ML estimates for possibly hypothetical materials (not calculations).

We ran ML-r²SCAN on Al1 Gd3 Mn1 S7 in P6₃, No. 173 and found that its electron effective mass m* is 7 m₀.

We ran ML-HSE06+SOC on the In₀.₃₁₂₅Ga₀.₆₈₇₅As₀.₁₈₇₅Sb₀.₈₁₂₅–InAs heterointerface, strained to GaSb (001) (remark: this method failed a lab check) and found that its VBM of In₀.₃₁₂₅Ga₀.₆₈₇₅As₀.₁₈₇₅Sb₀.₈₁₂₅ relative to InAs is 0.5 eV.

When the H24 N14 (021) surface in C2/m, No. 12 is calculated with ML-r2SCAN+rVV10, the surface energy γ is 0.3 J/m^2.

When R-3c GaF₃(01-12) on top of Cmc2₁ K₂S₃(010) is calculated with ML-r2SCAN+rVV10 with HSE06 band edges, the VBM of GaF₃ relative to K₂S₃ is -5.7 eV.

We ran ML-r2SCAN+rVV10 on amorphous In63Si23Sn14 oxide (remark: a learned potential made the glass) and found that its tensile modulus is 99 GPa.

We ran ML-r2SCAN with hybrid band edges on a-Si₀.₇Sc₀.₃O₁.₈₅/InP (remark: a learned potential made the glass; this method failed a lab check) and found that its CBM of Si₀.₇Sc₀.₃O₁.₈₅ relative to InP is 3.9 eV.

We ran ML-r2SCAN+rVV10 on In4 Mn1 Se8 Sn1 in R3m, No. 160 and found that its plasma frequency is 1.5 eV.

We ran ML-r²SCAN on Cs1 N4 O2 Pa3 in C2/c, No. 15 and found that its static relative permittivity is 27.

When Na3VS4 in P-421c is calculated with ML-r²SCAN, the ΔHf is -1.2 eV/atom.

We ran ML-r2SCAN with HSE06 band edges on S on the Ba site in Ba5 S6 Te1 in P-42₁m, No. 113 (remark: further charges may be stable) and found that its transition level ε(1+/0) measured from the VBM is 0.4 eV.

We ran ML-r²SCAN on Sn2PSe in R-3m and found that its estimated Eg is 0.0 eV.

We ran ML-r²SCAN on the Au2 B12 Cr1 Cu2 W1 (001) surface in P4/nmm, No. 129 and found that its WF is 4.9 eV.

We ran ML-r2SCAN+rVV10 on V(110) on CaWO4(001) (scheelite structure) (remark: this method failed a lab check) and found that its W_sep is 2.3 J/m^2.

We ran ML-r²SCAN on Ge2 Mn1 O3 in C2/c, No. 15 and found that its static relative permittivity is 12.

When amorphous Si64Zn36 oxide is calculated with ML-r²SCAN (remark: a learned potential made the glass), the εs is 6.0.

When Cl1 H1 O1 Sn1 in Pnma, No. 62 is calculated with ML-r²SCAN, the electron effective mass m* is 0.8 m₀.

We ran ML-r2SCAN+rVV10 on BaP2S6 in R3 (at 300 K) and found that its isotopically pure lattice thermal conductivity is 0.9 W m⁻¹ K⁻¹.

We ran ML-r²SCAN on Al2 Au1 Cu2 Pd1 Ti2 in Pm-3m, No. 221 and found that its estimated Eg is 0.0 eV.

When the dilute limit of Mg doping in Sn in I4₁/amd, No. 141 is calculated with ML-r²SCAN, the ΔH_sol (elemental solute reference) is 0.0 eV.

When the Pnma ZrGe(110)/Pnnm CaCl₂(010) interface is calculated with ML-r2SCAN+rVV10 with HSE06 band edges (remark: this method failed a lab check), the electron injection barrier is 2.5 eV.

We ran ML-r²SCAN on a neutral Ti vacancy in S8 Ti3 in R-3, No. 148 (Ti-rich) and found that its E_form is 5.7 eV.

We ran ML-r²SCAN on the (111) surface of UZr3Tc4 in Pmmm and found that its WF is 3.7 eV.

When a-HfO₂–Y₂O₃–Al₂O₃ (74.2 mol% HfO₂, 18.9 mol% Y₂O₃, 6.9 mol% Al₂O₃) is calculated with ML-r²SCAN (remark: a learned potential made the glass), the εs is 18.

We ran ML-r2SCAN+D3 on a-Te₄₉Ge₃₃Se₁₅As₃ (remark: a learned potential made the glass) and found that its estimated electronic gap not counting tail states is 1.0 eV.

We ran ML-DD-RSH-CAM on a substitutional P impurity at the S site in Ag1 Ga1 S5 Zn3 in P1, No. 1 (remark: further charges may be stable) and found that its transition level ε(0/1-) measured from the VBM is 1.2 eV.

When In0.3125Al0.6875As0.0625P0.9375/AlAs0.75P0.25 on GaAs(001) is calculated with ML-HSE06+SOC (remark: this method failed a lab check), the VBM of In₀.₃₁₂₅Al₀.₆₈₇₅As₀.₀₆₂₅P₀.₉₃₇₅ relative to AlAs₀.₇₅P₀.₂₅ is -0.1 eV.

When P6₃/mmc Ti(10-11) on a Fm-3m ThO₂(110) substrate is calculated with ML-r2SCAN+rVV10 (remark: this method failed a lab check), the W_sep is 2.1 J/m^2.

When amorphous Al73Ti24La3 oxide is calculated with ML-r2SCAN with HSE06's shift (remark: a learned potential made the glass; this method failed a lab check), the estimated Tauc band gap is 4.4 eV.

When a-SiO₂/(Mo,Pm)Ox/a-HfO₂ (Mo:Pm = 50:50 in the interlayer) is calculated with ML-r²SCAN (remark: a learned potential made the glass; this method failed a lab check; the HfO2 is largely crystalline), the shift in threshold voltage is -0.35 V.

We ran ML-r2SCAN+U on K2NiO2 in I4/mmm (remark: without LO-TO splitting) and found that its ω_max(Γ) is 825 1/cm.

When As2 K2 Na1 Sc1 in Ibam, No. 72 is calculated with ML-r2SCAN+rVV10, the mh is 1.3 m₀.

When a substitutional F impurity at the O site in Na1 O8 S2 Y1 in I-4, No. 82 is calculated with ML-r2SCAN+rVV10 with HSE06 band edges (remark: further charges may be stable), the transition level ε(0/1-) measured from the VBM is 3.6 eV.